Surrogate-model predictions

Crystal  Functional  Remark  Work of separation W$_{sep}$ [J/m²]
MgSc$_{2}$S$_{4}$(100) with a TiO$_{2}$(112) (I4$_{1}$/amd) overlayer  ML-predicted r2SCAN+rVV10  -  1.2
Y$_{3}$Al$_{5}$O$_{12}$(110) with a V(110) overlayer  ML-predicted r2SCAN+rVV10  this method failed a lab check: work of separation  2.4
ZrC(100) with a LaSn$_{3}$(100) overlayer  ML-predicted r2SCAN+rVV10  -  2.2
RuO$_{2}$(110) with a Ru(0001) overlayer  ML-predicted r2SCAN+rVV10  -  2.6
Na$_{3}$Sb(0001) with a KLaTe$_{2}$(0001) overlayer  ML-predicted r2SCAN+rVV10  -  0.6
Hf$_{2}$N$_{2}$S(0001) with a CuCrO$_{2}$(1$\bar{1}$02) overlayer  ML-predicted r2SCAN+rVV10  -  1.6
I4/mmm TiAl3(112) on P6/mmm YB2(10-11)  ML-predicted r2SCAN+rVV10  -  2.6
ThSe(100) with an IrO$_{2}$(110) overlayer  ML-predicted r2SCAN+rVV10  -  4.5
AgI(100) with a SrMg(100) overlayer  ML-predicted r2SCAN+rVV10  this method failed a lab check: work of separation  1.6
Rb$_{2}$O(111) with a Ba$_{2}$NF(0001) overlayer  ML-predicted r2SCAN+rVV10  -  0.3
Co$_{2}$B(110) with a TaS$_{2}$(0001) overlayer  ML-predicted r2SCAN+rVV10  -  2.2
F-43m NiMnSb(110) on Fm-3m Na2Se(111)  ML-predicted r2SCAN+rVV10  this method failed a lab check: work of separation  0.5
Ba$_{2}$ZrO$_{4}$(001) with a CuAlTe$_{2}$(001) overlayer  ML-predicted r2SCAN+rVV10  -  0.5
ScSb(100) with a LaBi(100) overlayer  ML-predicted r2SCAN+rVV10  -  0.7
HfSiS(001) with a TaN(11$\bar{2}$0) (P$\bar{6}$m2) overlayer  ML-predicted r2SCAN+rVV10  -  1.6
CuAl2-type Ta$_{2}$Si(112)–V(110) interface  ML-predicted r2SCAN+rVV10  this method has passed no lab check, and failed one on pairs that react  4.7
MgWO$_{4}$(010) with a BP(110) overlayer  ML-predicted r2SCAN+rVV10  -  0.5
BaTiF$_{6}$(01$\bar{1}$2) with a LiCl(100) overlayer  ML-predicted r2SCAN+rVV10  -  0.5
Cmcm ZrSi2(010) on P-6m2 WN(10-10)  ML-predicted r2SCAN+rVV10  -  3
Im-3m Cr(110) on Fd-3m YNi2(110)  ML-predicted r2SCAN+rVV10  -  3.8
P42/mnm IrO2(101) on Pm-3m RbCaF3(100)  ML-predicted r2SCAN+rVV10  this method failed a lab check: work of separation  1.2
tetragonal PbTiO$_{3}$(210) with a Ba$_{3}$In$_{2}$O$_{6}$(001) overlayer  ML-predicted r2SCAN+rVV10  -  1.5
Mg$_{2}$NF(001) with a Cr(100) overlayer  ML-predicted r2SCAN+rVV10  this method failed a lab check: work of separation  2.2
TiW(111) [bcc (111)] with an YPt$_{2}$(100) overlayer  ML-predicted r2SCAN+rVV10  -  4.3
monoclinic Ga$_{2}$O$_{3}$(100) with a SrTl(110) overlayer  ML-predicted r2SCAN+rVV10  this method failed a lab check: work of separation  1.2
hexagonal BaNiO3(10-10) on a hexagonal BeO(0001)A substrate  ML-predicted r2SCAN+rVV10  -  0.9
Fm-3m Cu(111) on Pm-3m SrMg(111)  ML-predicted r2SCAN+rVV10  -  2.1
Sr$_{2}$NI(0001) with a CaZn$_{2}$As$_{2}$(0001) overlayer  ML-predicted r2SCAN+rVV10  -  0.3
K$_{2}$Pt(111) with a LaZn(111) overlayer  ML-predicted r2SCAN+rVV10  this method failed a lab check: work of separation  1.8
TiSi$_{2}$(021) (Cmcm) with a TbZn(110) overlayer  ML-predicted r2SCAN+rVV10  -  2.8
LaCuOSe(101) with a BaAg$_{2}$(011) overlayer  ML-predicted r2SCAN+rVV10  this method failed a lab check: work of separation  0.8
AlP(110) with a ZnIn$_{2}$Se$_{4}$(001) overlayer  ML-predicted r2SCAN+rVV10  -  0.8